Learned estimates of DFT results for materials that may not exist:

We ran ML-DFT-r2SCAN on LaY5N6 (C2/m) and found that its mean electron effective mass is 0.232 m_e.
When H18C24I5O3F9 (P-1) is calculated with ML-r²SCAN+rVV10, the mean electron effective mass is 6.2 m_e.
We ran ML-DFT-r2SCAN on MgIn2S4 (I-4) and found that its mean electron effective mass is 0.270 m_e.
We ran ML-r²SCAN+rVV10 on Sr5As2S2 (Pnma) and found that its mean electron effective mass is 0.33 m_e.